Estimates, from a fitted model

# ML-estimated compression modulus [GPa]; ML-estimated highest optical phonon frequency [cm^-1]; ML-estimated shear modulus [GPa]; ML-estimated thermal conductivity [W m⁻¹ K⁻¹]
PmTbO3, 150, 600, 71, 2.01
Ba2C3, 36, 1700, 13, 2.56
Ta0.35W0.65B, 340, 670, 220, 42.0
Li2Nb6Co2O19, 140, 880, 69, 1.94
F, 4.0, 1100, 3.5, 2.33
NbFeNi2, 200, 260, 80, 26.4
Cd2CO3F2, 74, 1500, 27, 2.01
MgB2TeO7, 110, 1300, 67, 5.3
C2/m GdErO3, 150, 620, 74, 2.26
HoGa4, 75, 240, 35, 22.1
YbSi2, 80, 400, 50, 20.5
LiLa0.995Cr0.005GeO4, 110, 800, 51, 2.78
NaV3CdO9, 55, 980, 25, 1.91
NdGaS3, 75, 380, 33, 1.29
Fe5P3, 170, 470, 90, 4.63
V0.9215Nb0.0485P2, 170, 480, 130, 10.1
Ta3Ge, 200, 200, 80, 11.6
Cr2Lu3Na8O14, 77, 720, 42, 1.80
Ga2(FeSi)3, 150, 490, 100, 5.9
LaCrAs3, 100, 270, 44, 5.1
K4V5BaFO15, 39, 1000, 18, 1.30
RuBr2.85I0.15, 17, 290, 9, 0.96
SSe2, 14, 340, 9, 1.67
orthorhombic K2Pd3S4 (Fmmm), 26, 390, 10, 2.29